ML estimates for possibly hypothetical materials (not calculations).

## Y2Te5Pt6Se5 (C2/m)
ML-HSE results
estimated band gap: 0.16 eV

## AuTa14C7S14 (No. 148)
ML-r²SCAN results
bulk modulus: 69 GPa